Machine-learning estimates, not calculations

wurtzite BeO, mobile interstitial Sr in the +2 charge state / ML-estimated r2SCAN / activation energy for migration 1.53 eV
YF3 (space group Pnma), Br on interstitial sites, q = +1, orthorhombic / estimated r2SCAN / energy barrier for diffusion (excluding formation) 0.88 eV
ZnTe, mobile interstitial Pt in the +2 charge state, zinc-blende / surrogate r2SCAN / hopping barrier for long-range diffusion 0.74 eV
zinc-blende CdTe, 0 state of Ge interstitial / surrogate r2SCAN / activation energy for migration 0.5 eV
GaN, interstitial W, q = 0, wurtzite / ML-estimated r2SCAN / diffusion barrier 1.56 eV
fcc Pt, Nb_Pt with a neighbouring V_Pt / ML-predicted r2SCAN / activation energy for migration 1.32 eV
ZrO2 (space group P42/nmc), N_i, q = -1, tetragonal / surrogate HSE06 / long-range migration barrier 1.25 eV
SnO2, Fe atom at an interstitial site, q = +1, rutile / surrogate r2SCAN / kinetic barrier to long-range diffusion 0.29 eV
TiO2 (space group I41/amd), F_O with a neighbouring V_O in charge state +1, anatase / ML-r2SCAN / activation energy for migration 2.29 eV
La2O3, Zr in interstitial configuration in charge state +2, hexagonal / estimated HSE06 / long-range migration barrier 1.59 eV
carbon (space group Fd-3m, No. 227), interstitial vanadium diffusion, diamond-cubic, 1- charge state / surrogate r²SCAN / migration barrier 3.3 eV
rhombohedral LiTaO3, In(i) in charge state +1 / ML-HSE06 / long-range migration barrier 1.14 eV